Neural-network predictions for possibly hypothetical materials (not first-principles results).

When a (20-3) slab of monoclinic Y$_{3}$Ni$_{2}$ (C2/m) is calculated with ML-DFT (r2SCAN), the work function is 2.97 eV.
When a (0001) slab of rhombohedral Zr$_{5}$C$_{4}$N (R-3m) is calculated with ML-DFT-PBEsol, the work function is 4.48 eV.
We ran ML-DFT (r2SCAN) on a (301) slab of tetragonal MnPt$_{8}$ (I4/mmm) and found that its work function is 5.49 eV.
When a (001) slab of tetragonal Pt$_{2}$Be (I4/mmm) is calculated with ML-DFT (r2SCAN), the work function is 5.31 eV.
We ran ML-DFT (r2SCAN) on a (110) slab of tetragonal Zr$_{2}$ZnGa$_{9}$ (P4/mmm) and found that its work function is 4.20 eV.
We ran ML-DFT (r2SCAN) on the (131) surface of Cs2Nb2SiIr4 (Cmcm) and found that its work function is 2.47 eV.
When a (10-12) slab of trigonal Gd$_{3}$HfV$_{2}$O$_{9}$ (P-3m1) is calculated with ML-DFT (r2SCAN), the work function is 3.27 eV.
We ran ML-DFT (r2SCAN) on a (110) slab of orthorhombic Ca$_{3}$Bi$_{2}$O (Cmcm) and found that its work function is 3.95 eV.
We ran ML-DFT (r2SCAN) on the (100) surface of CoTiN2 (I41/amd) and found that its work function is 3.81 eV.
We ran ML-DFT (r2SCAN) on a (21-34) slab of rhombohedral GaTi$_{6}$Ru$_{7}$ (R-3) and found that its work function is 3.89 eV.
When a (110) slab of monoclinic ZnYSb$_{2}$ (P2$_{1}$/c) is calculated with ML-r2SCAN+rVV10, the work function is 4.38 eV.
When the (100) surface of Hf2Ac8MnSb5 (I422) is calculated with ML-DFT (r2SCAN), the work function is 3.07 eV.